Surrogate-model predictions for possibly hypothetical materials (not simulated directly):

ML-DFT-r2SCAN run on Sr8Cu2Pd3RhAu5 (space group P2/m) finished: unscreened plasma energy of free electrons = 3.02 eV
ML-r²SCAN shifted to the HSE06 gap run on Sn2(PO4)2(SO4) (space group Cc) finished: refractive index at 589 nm = 1.62
ML-r²SCAN+rVV10 run on cubic LuRh2(110) on a tetragonal W5Si3(101) substrate, coincidence cell 3 finished: contact potential = -0.32 eV
ML-DFT-r2SCAN run on monoclinic GaGdSi2O7 (space group P2_1/c), T = 300 K finished: median free path (heat carriers) = 55 nm
ML-DFT-r2SCAN run on orthorhombic Sc4As3P (space group Cmmm) finished: rms Fermi velocity = 6.62 ×10⁵ m/s
ML-r²SCAN with HSE06 band edges run on Er5Si3 on Si(001), with segregated Bi (remark: this method failed a lab check; 4f levels left out) finished: hole barrier = 0.89 eV
ML-DFT-r2SCAN run on rhombohedral Cu3YS3 (space group R-3) finished: hole mass (in the ab plane) = 0.60 m_e
ML-DFT-r2SCAN run on hexagonal Sn2FeTi6 (space group P-62m) finished: permittivity at 633 nm (ε2) = 20.4